Estimates, from a fitted model

ML-estimated formation enthalpy [eV/at.]:
Ir2TiSn (Fm-3m) -0.63
LiBrO2 -0.84
Rb2ZnHC5N5 -0.10
MgCr4Cu9O22 -1.31
DyFO -4.22
In1.9992Tl0.0408Se3 -0.62
Y5Ir3 -0.72
WN0.9506C0.0294 -0.25